Compound & Symmetry & Functional & Result \\
\hline
Ni3SrCa2 & P4/mmm, No. 123 & ML-r2SCAN & real part ε_1 of the complex permittivity for 633 nm light -5.4 \\
Sc2AsP & R3m, No. 160 & ML-r2SCAN & mass density 3.99 g cm⁻³ \\